Approximate values from a learned model for materials that may not exist (not calculations).

Within ML-r2SCAN, hexagonal Ra7Cd25O32 (P-6m2) is found to have an atomisation energy per atom of 3.56 eV atom⁻¹.
rhombohedral MgZr12GaRh2 (R3m) was studied in ML-r2SCAN (remark: probably metallic, and in good metals electrons carry most of the heat), where its theoretical minimum κL equals 0.670 W/(m K).
Within ML-r2SCAN, K2Sr8Te9 (P2/m) is found to have a universal anisotropic index of 0.85.
Within ML-r2SCAN, tetragonal ordered Hf0.5Ti0.5Zn (P4/mmm) is found to have a plasma frequency along the direction where it is lowest of 2.12 eV.
Within ML-r2SCAN, tetragonal SnWRuP2 (I-4m2) is found to have an atomisation energy per atom of 5.12 eV atom⁻¹.
Within ML-r2SCAN, trigonal EuCrTeS6 (P312) is found to have an atomisation energy per atom including spin-orbit effects of 3.59 eV atom⁻¹.
Within ML-r²SCAN+rVV10, orthorhombic YAt3 (Cmcm) (at 300 kelvin) is found to have a τ_median of heat-conducting phonons of 14.0 ps.
TaNb2Sn2GeTe10 (C2221) was studied in ML-r²SCAN+rVV10, where its F_vib(200 K) equals -12.0 meV atom⁻¹.
Within ML-r²SCAN+U, triclinic CuCrTiO4 (P-1) is found to have a splitting between the top valence band and the next same-spin band of 0.060 eV.
Within ML-r2SCAN, PaScS2 (R-3m) is found to have an average sound velocity of 3.17 km/s.
BaBiFeTiO6 (R3) was studied in ML-r²SCAN+U, where its F_vib(600 K) equals -74 meV atom⁻¹.
cubic Dy4Rh7Ge6 (Im-3m) was studied in ML-r2SCAN, where its r.m.s. Fermi speed equals 3.15 ×10⁵ m/s.
Within ML-HSE06, a vacancy on the O sublattice in rhombohedral Sr6SbAl(BO3)6 (R-3) (remark: further charges may be stable) is found to have a (1-/0) charge transition level below the CBM of 0.78 eV.
Within ML-r²SCAN+rVV10, zinc-blende ZnTe(110) deposited on rhombohedral GeSb2Te4(0001) is found to have an interfacial dipole of 0.06 eV.
Within ML-r²SCAN shifted to the HSE06 gap, Y3CoSn4Sb4O24 (Pmn21) is found to have an estimated offset of the absorption onset above the band gap of 0.322 eV.
Within ML-r²SCAN, against HSE06's band edges, interstitial Cl in YLaO3 (R3c) is found to have a deepest defect transition level, from the nearer of the VBM and CBM of 1.77 eV.